Estimated by a model fitted to DFT

An As atom occupying a Si site next to Ba replacing a C atom in 3C-SiC in F-43m was studied in estimated HSE06, where its complex binding energy for total charge +3 equals -0.28 eV.